Task: estimate the ML-r2SCAN+rVV10 result for Sc2O3(110) [Ia-3] with a Gd2Ti2O7(100) [Fd-3m] overlayer (remark: this method failed a lab check).
Answer: W_sep 1.98 J m-2